{"compound": "BaBe2P2", "space_group": "P-3m1", "method": "ML-r²SCAN+rVV10 shifted to the HSE06 gap", "ordinary refractive index at 589 nm": 3.6}
{"compound": "LuSeF", "space_group": "P3m1", "method": "ML-r²SCAN+rVV10 shifted to the HSE06 gap", "ordinary refractive index at 589 nm": 2.4}
{"compound": "AgAuS2", "space_group": "P3", "method": "ML-r²SCAN shifted to the HSE06 gap", "ordinary refractive index at 589 nm": 4.0}
{"compound": "Pb6N3H2Cl", "space_group": "P-31m", "method": "ML-r²SCAN+rVV10 shifted to the HSE06 gap", "ordinary refractive index at 589 nm": 3.6}